# A fitted model's guesses

ML-r2SCAN run on PbGe7O16 [Cmmm] finished: predicted band gap = 1.5 eV
ML-r2SCAN+rVV10 with HSE06 band edges run on orthorhombic IrGe(011)/rhombohedral Bi2Se3(0001) interface (remark: this method failed a lab check) finished: n-type barrier height = -0.8 eV
ML-r2SCAN run on Co2Hf2Zn [P4/mbm, tetragonal] finished: orientation-averaged linear expansion coefficient α(300 K) = 10 ×10⁻⁶ K⁻¹
ML-r2SCAN+rVV10 run on VGeSe3 bilayer (remark: this method failed a lab check) finished: separation energy per unit area = 0.29 J/m2
ML-r2SCAN+U run on F10Ni3Sr2 [C2/m, monoclinic] finished: heat of formation = -3.1 eV/atom
ML-r2SCAN run on Ge5As2 [C2/c], (11-1) surface finished: DFT-r2SCAN adsorption energy of atomic hydrogen = -0.1 eV
an ML model of the study of a defect (r2SCAN, against HSE06's band edges) run on As4CdGa4Se [R3m, rhombohedral], substitutional zinc on the gallium site (ZnGa) (remark: further charges may be stable) finished: defect formation energy E_f (EF at midgap, most favorable chemical potentials) = 0.1 eV
ML-r2SCAN run on C49-TiSi2 on top of AlGaAs2(110) finished: interface energy per unit area = 1.1 J/m2
ML-r2SCAN run on Fe [P6/mmm], dilute Mo solute finished: solution energy relative to the elemental solute = 0.4 eV
ML-r2SCAN with HSE06 band edges run on Hf2Pd on top of c-BN(001) (remark: this method failed a lab check) finished: n-type barrier height = 3.0 eV
ML-r2SCAN run on BLu5Si3 [P6_3/mcm, hexagonal] finished: G = 60 GPa
ML-HSE06 run on YSiOxNy glass (Y:Si = 69:31, O:N = 64:36) (remark: a learned potential made the glass) finished: predicted Eg (with band tails) = 3.9 eV
ML-r2SCAN+D4 run on CdKMgPrS4 [P3m1, trigonal] finished: bulk modulus = 44 GPa
ML-r2SCAN run on Ag2NbRu9 [P4/mmm, tetragonal], neutral niobium vacancy (VNb), in the niobium-rich limit finished: formation energy E_f = 3.2 eV
ML-r2SCAN run on Ga2H2S5Sc2 [Cm, monoclinic], calculated at 300 K finished: isotopically pure lattice thermal conductivity = 7 W m⁻¹ K⁻¹
ML-HSE06 run on NbO6Sr2W [Fm-3m, cubic] finished: predicted band gap = 0.3 eV